Rough figures, taken from calculations and perturbed at random.

Here the E_bind for neutral defects (energy released on pairing) for Bi on Ge's site next to Ga on Ge's site in diamond-cubic Ge (Fd-3m) is given by approximate HSE06 as about 0.8 eV.
For reference, the approximate HSE06 E_bind for neutral defects (energy released on pairing) for the Si–As complex (Si_B–As_B) in cubic boron arsenide (F-43m, no. 216) is -0.16 eV.
The E_bind for neutral defects (energy released on pairing) obtained with approximate HSE06 for the F–Nb complex (F_i–Nb_Zr) in monoclinic zirconia (remark: Nb_Zr–F_i can rearrange into a lower defect; the host may rearrange around F_i(0); F_i can rearrange into a lower defect) is 2.9 eV.
Approximate HSE06 puts the E_bind for neutral defects (energy released on pairing) for Sc on Ga's site next to a vacancy of N in wurtzite GaN (P63mc) at about 0.80 eV.
Note that the approximate HSE06 E_bind for neutral defects (energy released on pairing) for Sr on La's site next to Sr on La's site in rhombohedral LaAlO3 (R-3c) is about 0.87 eV.
Property: E_bind for neutral defects (energy released on pairing); system: F on O's site next to N on O's site in alpha-SnO (P4/nmm); approximate HSE06 value: about 0.70 eV.
Based on approximate HSE06, the E_bind for neutral defects (energy released on pairing) for the Y–Si complex (Y_Hf–Si_Hf) in monoclinic hafnium oxide (P21/c, no. 14) is estimated at 0.87 eV.
Evaluating the E_bind for neutral defects (energy released on pairing) for the Si–Si complex (Si_Al–Si_Al) in rhombohedral lanthanum aluminate (R-3c, no. 167) with approximate HSE06 gives -0.32 eV.
Note on Mg on Hf's site next to Sn on Hf's site in monoclinic HfO2 (P21/c): E_bind for neutral defects (energy released on pairing) with approximate HSE06 is about 0.0 eV.
The E_bind for neutral defects (energy released on pairing) for the P–N complex (P_Si–N_O) in zircon (ZrSiO4), according to approximate HSE06, is about 4.60 eV.
Density functional theory with approximate HSE06 puts the E_bind for neutral defects (energy released on pairing) for F on O's site next to F on O's site in monoclinic ZrO2 (P21/c) at -0.01 eV.
With exchange and correlation described by approximate HSE06, the E_bind for neutral defects (energy released on pairing) for Be on In's site next to Sn on In's site in zinc-blende InP (F-43m) is 1.4 eV.
